Properties predicted by machine learning (not first-principles results):

amorphous Be0.8Si0.2O1.2 on GaN
functional: ML-r²SCAN with hybrid band edges
remark: a learned potential made the glass; this method failed a lab check
electron barrier height: 3.45 eV

non-crystalline Se-Si-Te (24 at.% Si and 23 at.% Te, balance Se)
functional: ML-r²SCAN+rVV10
remark: a learned potential made the glass
elastic modulus (E): 12.7 GPa